Values estimated by a neural network for known or invented materials.

NiAl (110)/Nb₂C (0001)
functional: ML-r2SCAN+rVV10
remark: this method failed a lab check
work of separation: 4.3 J/m²

Sr₂H₃Cl (Cmc2₁), temp. 300 K
functional: ML-r²SCAN
isotopically pure lattice thermal conductivity: 3.2 W/(m K)

PbS (Cmcm), interstitial Co (Coᵢ)
functional: an ML model of the study of a defect (r2SCAN+rVV10, against HSE06's band edges)
remark: further charges may be stable
defect's formation energy in mid-gap, under the growth that favours it: 1.1 eV

Ba₃Pd₇Ga₂ (R3̄m), (101̄4) surface plane
functional: ML-r²SCAN
surface energy: 0.9 J/m²

BaTa₂V₂O₁₁ (R3̄m), (011̄2) surface plane, from the bulk band edges
functional: ML-HSE06
ionization energy: 9.9 eV

Ti₅Se₄ (100) (I4/m)/AlInAs₂ (100) (P4̄m2) [zincblende (110)]
functional: ML-r2SCAN+rVV10 with HSE06 band edges
remark: this method failed a lab check
electron barrier: 0.6 eV

BaAcMgF₇ (P2₁/c)
functional: ML-r²SCAN
electron effective mass: 0.5 electron masses

TaNb₆Ru (I4/mmm), (114) surface plane
functional: ML-r²SCAN
work function: 4.5 eV

a-AlHfON (24.6 at.% Al, 17.1 at.% Hf, 32.6 at.% O and 25.6 at.% N)
functional: ML-r2SCAN with HSE06's shift
remark: a learned potential made the glass; this method failed a lab check
estimated Tauc gap: 3.9 eV

KErO₂ (R3̄m), C-on-O substitution (C_{O})
functional: ML-HSE06
remark: further charges may be stable; 4f levels left out
transition level above valence band (0/-1): 3.6 eV

GdIn₃Se₆ (P4₁2₁2)
functional: ML-r²SCAN
electronic permittivity by r2SCAN: 8

β-Al₀.₅In₀.₂₅Ga₁.₂₅O₃/β-Al₁.₂₅In₀.₅Ga₀.₂₅O₃ heterojunction grown on β-Ga₂O₃(001)
functional: an ML model of a dielectric-dependent hybrid+SOC
remark: this method failed a lab check
hole barrier from the first layer into the second: 0.2 eV

Re on an amorphous SiO₂ substrate
functional: ML-r²SCAN
remark: a learned potential made the glass; this method failed a lab check
effective work function: 4.3 eV

CsNdGeS4 (Cmc21)
functional: ML-r2SCAN+rVV10
remark: without LO-TO splitting
highest zone-center phonon: 423 cm⁻¹

Tc₃Ta on an amorphous Al₂O₃ substrate
functional: ML-r²SCAN
remark: a learned potential made the glass; this method failed a lab check
effective work function: 4.1 eV

Ba5Al2F16 (Pmm2)
functional: ML-HSE06
electronic permittivity: 2.2